| formula | symmetry | case | theory | remark | result |
|---|---|---|---|---|---|
| Pm-3m TmIn3(111) on C2/m SrBi2O4(100) | - | - | ML-r2SCAN+rVV10 with HSE06 band edges | this method failed a lab check; 4f levels left out | Schottky barrier height for electrons 0.50 eV |
| NbHf4Mo3(10-12) | P63/mmc, hexagonal | - | ML-r2SCAN+rVV10 | - | work function 3.82 eV |
| ScZrCS | P63mc | (11-20) surface | ML-RPBE | - | E_ads(O) from RPBE -2.00 eV |
| CuHf2F11 | Ama2 | - | ML-r2SCAN0 | - | static dielectric constant ε0 8.0 |
| bcc Ta | - | dilute-limit Sn incorporation | ML-r2SCAN meta-GGA | - | solution energy relative to the elemental solute -0.36 eV |
| SrScZrN3 | Imm2, orthorhombic | - | ML-r2SCAN meta-GGA | without LO-TO splitting | top zone-centre optical mode 661 cm⁻¹ |
| monolayer h-BN on Mg(0001) | - | - | ML-r2SCAN+rVV10 with HSE06 band edges | this method failed a lab check | Schottky barrier height for electrons 2.53 eV |
| Ba7LaP14N3O37 | R3c, rhombohedral | - | ML-r2SCAN meta-GGA | - | static dielectric constant ε0 8.5 |
| In2S3 | P61 | neutral S vacancy, S-rich | ML-r2SCAN+rVV10 | - | formation energy 1.71 eV |
| Cu2TiGa | Fm-3m, cubic | - | ML-r2SCAN meta-GGA | - | ΔEf -0.27 eV atom⁻¹ |
| Sc6C5 | P3112 | - | ML-DFT (PBEsol) | - | intrinsic resistivity at 300 K 102 μΩ-cm |
| Nb4PtIr2(110) | Cmmm, orthorhombic | - | ML-r2SCAN meta-GGA | - | specific surface energy 2.61 J m⁻² |
| KLaPo2 | R-3m, rhombohedral | - | ML-r2SCAN+rVV10 | - | effective mass of electrons 0.59 m0 |
| InN | P63mc | S on N's site | ML-HSE06 hybrid DFT | further charges may be stable | charge-state transition level (1+/0) referenced to the VBM 0.64 eV |
| melt-quenched amorphous silicon gallium oxide (Si0.77Ga0.23O1.885) | - | - | ML-r2SCAN+rVV10 | a learned potential made the glass | density ρ 2.64 g/cc |
| Co (0001) bonded to Hf-terminated SrHfO3 (101) | - | - | ML-r2SCAN+rVV10 with HSE06 band edges | - | Schottky barrier height for electrons 2.73 eV |
| Na4Ni3O8 | C2/m, monoclinic | - | ML-r2SCAN+U+rVV10 | - | ΔEf -1.23 eV atom⁻¹ |
| BaHf2MgAgAs4(110) | I-4m2, tetragonal | - | ML-DFT (PBEsol) | - | work function 3.61 eV |
| GdLu3FeNiO8 | C2, monoclinic | - | ML-r2SCAN+U and HSE06 | - | static dielectric constant ε0 15.8 |
| P21/c La2SiO5(100) on R-3 Ba2BiSbO6(01-12), fit 3 | - | - | ML-r2SCAN+rVV10 with HSE06 band edges | - | valence band step from Ba2BiSbO6 to La2SiO5 -1.86 eV |
| Ba2TiSi2O8 (110) (P4bm) with an Au (100) (Fm-3m) overlayer | - | - | ML-r2SCAN+rVV10 with HSE06 band edges | this method failed a lab check | Schottky barrier height for electrons 2.41 eV |
| Na (110) bonded to WSi2 (101) | - | - | ML-r2SCAN+rVV10 | this method failed a lab check | reversible work per unit area to separate the interface into two free surfaces 1.53 J m⁻² |
| SrLaSnAsS3 | P1, triclinic | - | ML-r2SCAN meta-GGA | without LO-TO splitting | top zone-centre optical mode 332 cm⁻¹ |
| MgW on amorphous HfO2 | - | - | ML-r2SCAN meta-GGA | a learned potential made the glass; this method failed a lab check | effective work function (EWF) 3.31 eV |
| junction between Ba0.5Pb0.5Hf0.25Sn0.75O3 and LaAl0.5Lu0.5O3, pseudomorphic on Ba0.5Ca0.5HfO3(001) | - | - | an ML model of a dielectric-dependent hybrid + spin-orbit coupling | this method failed a lab check | conduction band step from Ba0.5Pb0.5Hf0.25Sn0.75O3 to LaAl0.5Lu0.5O3 2.46 eV |
| Mg2TiIr4Ge3 | P-4m2, tetragonal | - | ML-r2SCAN meta-GGA | - | elastic shear modulus 47.6 GPa |
| BaBeGeO4(100) | Pna21, orthorhombic | - | ML-BEEF-vdW, on RPBE's structures | - | OOH adsorption energy (BEEF-vdW) 3.92 eV |
| melt-quenched amorphous Te-Si-Ge-Se (12 at.% Si, 10 at.% Ge and 4 at.% Se, balance Te) | - | - | ML-r2SCAN+D3 | a learned potential made the glass | E_form 0.05 eV atom⁻¹ |
| Hg2In2B2P4O16(OH)2 | P-1, triclinic | - | ML-r2SCAN meta-GGA | - | high-frequency dielectric constant ε∞ (r2SCAN) 3.04 |
| melt-quenched amorphous indium magnesium boron oxide (Mg/(In+Mg+B) = 0.23, B/(In+Mg+B) = 0.05) | - | - | ML-r2SCAN with HSE06's shift | a learned potential made the glass; this method failed a lab check | estimated Tauc optical gap 2.35 eV |
| Be2PoTe | P-3m1, trigonal | - | ML-r2SCAN+rVV10 | - | static dielectric constant ε0 9.1 |
| ZrPtGe (100) (Pnma)/LaMg2 (100) (Fd-3m) | - | - | ML-r2SCAN+rVV10 | this method failed a lab check | work per unit area to separate the interface into two free surfaces 3.09 J m⁻² |